# Predictions of a model fitted to DFT for known or invented materials

compound, theory, φBn [eV]
Pt₃Sn (111) in contact with ZrSiO₄ (101), ML-r²SCAN+rVV10 with HSE06 band edges, 3.5
Ir (001) in contact with LiF (001), ML-r²SCAN+rVV10 with HSE06 band edges, 6.7
Au (111) in contact with KBr (110), ML-r²SCAN+rVV10 with HSE06 band edges, 3.1
Na (110) in contact with BaO (001), ML-r²SCAN+rVV10 with HSE06 band edges, 0.7